We used a machine-learned model to estimate what the named method would give for every value below; these are not calculations or measurements. Some random noise has been added.

The ML-r2SCAN data give the work of separation for ε-TaN-type TaN(10-11) coated with Sn(100), with C at 5.4 atoms per nm² at the boundary (remark: not checked against measurements) as 0.8 J/m².
We consider the Nb interstitial at an interface site in the YZn3/Si(110) stack (remark: an idealized interface), for which the ML-r2SCAN best-site segregation energy (interface minus semiconductor interior) is -2.07 eV.
In ML-HSE06, the complex binding energy (sum of the two neutral formation energies minus that of the neutral pair) associated with Pt occupying one In site directly beside the Ti-on-In substitution in InGaZnO4 is about 0.1 eV.
Within the ML-HSE06 approximation, the pair binding energy for the defect formed when an empty Sb lattice site captures an interstitial Al atom in GaSb (remark: all defects neutral) takes the value 3.8 eV.
Within the ML-HSE06 approximation, the binding energy (neutral pair relative to its separate neutral parts, positive if bound) for monolayer WSe2 containing substitutional Ti on the W site and Ru at a site normally held by W as nearest neighbours takes the value 1.0 eV.
Result for the P-on-Ge substitution located at the Ge(110)/ScSi boundary (remark: an idealized interface), ML-r2SCAN level, segregation energy (dopant energy at the best interface site minus that inside the semiconductor): about -1.5 eV.
Estimated total binding energy for a vacancy decorated with three In and one Bi on adjacent substitutional sites in silicon (remark: all defects neutral) (ML-HSE06): about 6.52 eV.
With ML-r2SCAN+rVV10, the relaxed film-substrate work of separation for Cr(110) in contact with rock salt-type NbN(001) across an interface containing an amount of Mn equivalent to 0.10 ML (remark: this method has passed no lab check, and failed one on pairs that react) is 2.82 J/m².
In the ML-r2SCAN description of an extra N atom between lattice sites at the interface between Yb and Si(001) (remark: an idealized interface), the segregation energy (energy change on moving the dopant from inside the semiconductor to its most stable interface site) is about -2.9 eV.
The ML-r2SCAN value of the dopant segregation energy (best interface site relative to the semiconductor interior, negative if the interface is preferred) for an interstitial Zn atom placed at the Pt2Ge-on-Si(001) interface (remark: an idealized interface) is -2.27 eV.
ML-r2SCAN+rVV10 predicts the work of separation after relaxation for the Tl(0001)-on-Fe2P-type Pd2Si(0001) interface carrying 8.3 atoms/nm² of B (remark: this method has passed no lab check, and failed one on pairs that react) to be 1.4 J/m².
The ML-HSE06 result for the binding energy (neutral pair relative to its separate neutral parts, positive if bound) of the nearest-neighbour pair of one Pd atom in an interstitial position and In occupying one Si site in SiGe (F-43m) is 1.0 eV.
At the ML-r2SCAN level, the relaxed adhesion energy (work per area to split the interface, minimized over which surface keeps the impurity) for Pt(001) deposited over 1.3e15 Si atoms per square centimetre on La2SiO5(100) (X1 oxyorthosilicate structure) (remark: not checked against measurements) is about 1.0 J/m2.
With exchange and correlation described by ML-r2SCAN, the relaxed separation work (lower of the values for leaving the impurity on the film or on the substrate) for Ta(110) deposited over 13.2 atoms/nm² of H on Ti5Si3(10-10) (Mn5Si3 structure) (remark: not checked against measurements) is 2.97 J/m2.
What does ML-r2SCAN give for the work of adhesion (energy per area to part the interface into relaxed surfaces, leaving the impurity where the energy is lower) of the TiN(001)/Hf-ended aluminium diboride-type HfB2(0001) boundary decorated with B at 1/2 monolayer coverage (remark: not checked against measurements)? about 2.49 J/m2.
